Neural-network predictions for materials that may not exist (not first-principles results)

- TlNbO2F2 (Amm2), (051) surface, from the bulk band edges: ML-r2SCAN IP 7.09 eV
- Sr₂Ge₂S₅ (P2₁/c), (100)-oriented surface, from the bulk band edges: ML-r2SCAN IP 5.33 eV
- BaPb₂GaO₄F (I4/mcm), (100)-oriented surface, from the bulk band edges: ML-HSE06 IP 5.99 eV
- SrZr4(AsO4)6 (R-3), (10-14) surface, from the bulk band edges: ML-HSE06 IP 8.52 eV
- MgMn₄S₅ (R-3m), (0001)-oriented surface, from the bulk band edges: ML-HSE06 IP 6.40 eV
- Mg2Ga2O5 (P2/m), (001) surface, from the bulk band edges: ML-HSE06 IP 8.12 eV
- CuLaO₂ (P6₃/mmc), (21-30)-oriented surface, from the bulk band edges: ML-HSE06 IP 4.91 eV
- Sr2YWO6 (P21/c), (11-1) surface, from the bulk band edges: ML-HSE06 IP 3.27 eV
- BaSr3Sc4B4S16 (P21/m), (012) surface, from the bulk band edges: ML-r2SCAN+rVV10 IP 5.86 eV
- YAs₂ (P2₁/c), (11-1)-oriented surface, from the bulk band edges: ML-r2SCAN+rVV10 IP 4.30 eV
- NiZrSnO₆ (P-1), (001)-oriented surface, from the bulk band edges: ML-HSE06 IP 8.20 eV
- Ge₆SiO₈ (P6₃mc), (11-20)-oriented surface, from the bulk band edges: ML-HSE06 IP 6.03 eV
- TlTbSe₂ (R-3m), (10-110)-oriented surface, from the bulk band edges: ML-r2SCAN+rVV10 (remark: 4f levels left out) IP 4.41 eV
- CaP₄ (P-1), (02-1)-oriented surface, from the bulk band edges: ML-HSE06 IP 4.51 eV
- Sr₂V₂O₇ (strontium pyrovanadate) (Cmc2₁), (100)-oriented surface, from the bulk band edges: ML-r2SCAN IP 5.90 eV
- MgSn₂O₅ (P-1), (001)-oriented surface, from the bulk band edges: ML-r2SCAN IP 7.57 eV
- C10H8Cl2CuN2 (C2/c), (111) surface, from the bulk band edges: ML-HSE06 IP 6.80 eV
- CaAl₂I₈ (C2/m), (001)-oriented surface, from the bulk band edges: ML-HSE06 IP 7.04 eV
- Ba2Bi2O5 (P21/c), (10-1) surface, from the bulk band edges: ML-HSE06 IP 4.51 eV
- Mg2AuInSe4 (I-42m), (001) surface, from the bulk band edges: ML-HSE06 IP 6.78 eV
- ordered MgTe₀.₅Se₀.₅ (Cm), (001)-oriented surface, from the bulk band edges: ML-HSE06 IP 6.68 eV
- SrAl₂Te₄ (Cccm), (010)-oriented surface, from the bulk band edges: ML-r2SCAN+rVV10 IP 4.26 eV
- MgZnWO₄F₂ (P2/c), (100)-oriented surface, from the bulk band edges: ML-HSE06 IP 8.82 eV
- AlAsSe₃ (C2/m), (131)-oriented surface, from the bulk band edges: ML-r2SCAN IP 5.56 eV